According to ML-r2SCAN meta-GGA, Rh8Zn4Al4La3Sr3 in #123 has a fraction of daylight transmitted by a 10-nm-thick film of 28.9 %.